{"compound": "CoPd3Sb2", "space_group": "#72", "method": "ML-r2SCAN", "reflectivity (550 nm) [%]": 53.6}
{"compound": "SrPtIn", "space_group": "#189", "method": "ML-r2SCAN", "reflectivity (550 nm) [%]": 52.6}